Machine-learning estimates, not calculations

HfO2 (Pca21), yttrium at a hafnium site beside substitutional iron on the hafnium sublattice by ML-predicted HSE06 => binding energy for all-neutral constituents 0.66 eV
monoclinic ZrO2 (P21/c), interstitial Cr next to interstitial F by ML-estimated HSE06 (remark: shallow levels aren't counted) => position of the +2/+1 level above the VBM 2.15 eV
zinc-blende SiC, complex of an interstitial F atom and Ge occupying one Si site at nearest-neighbour separation by estimated HSE06 (remark: shallow levels aren't counted) => location of ε(+1/-1) above the valence band edge 0.78 eV
low quartz (SiO2), P_O substitutional defect with interstitial O as its nearest neighbour by ML-predicted HSE06 => binding energy (Fermi level at mid-gap) 4.23 eV
α-Al2O3 (R-3c), O on Al's site next to interstitial Co by surrogate HSE06 (remark: shallow levels aren't counted) => ε(-3/-4) above the valence band maximum 7.42 eV
HfZrO4 (Pc), one S atom in place of a host O atom directly beside a single Zr vacancy, an ordered alloy by ML-estimated HSE06 => binding energy at E_F = mid-gap 2.46 eV